Estimates, from a fitted model

Datasheet — Cl₂Nd₃O₆V
ML-estimated highest phonon frequency ........ 23.3 THz

Datasheet — CsKCl2
ML-estimated highest phonon frequency ........ 4.57 THz